orthorhombic AgY [Pnma] by ML-r²SCAN -> colour CIELAB (L*) 78.3
hexagonal GaNiSc [P6̄2m] by ML-r²SCAN -> colour CIELAB (L*) 79.2
monoclinic C₅La₄Ni₃ [C2/m] by ML-r²SCAN -> colour CIELAB (L*) 72.3
NbCuNi [Cmcm] by ML-r²SCAN -> colour CIELAB (L*) 80.4
Sc4Bi4Pb4SeO3 [R3m] by ML-r2SCAN+rVV10 -> colour CIELAB (L*) 77.0
NbMo4 [C2/m] by ML-r²SCAN -> colour CIELAB (L*) 81.8
hexagonal B₂In₅Ir₆ [P6̄2m] by ML-r²SCAN -> colour CIELAB (L*) 74.4
cubic In₅Ru₃Sc₂ [I4̄3m] by ML-r²SCAN -> colour CIELAB (L*) 76.1
tetragonal Ag₂GaInTe [P4/nmm] by ML-r²SCAN -> colour CIELAB (L*) 81.1
monoclinic Ni₂Sn₄Sr₃ [C2/m] by ML-r²SCAN -> colour CIELAB (L*) 72.4
cubic NaPt₂ [Fd3̄m] by ML-r²SCAN -> colour CIELAB (L*) 85.9
Sn2CuSi [Amm2] by ML-r²SCAN -> colour CIELAB (L*) 84.0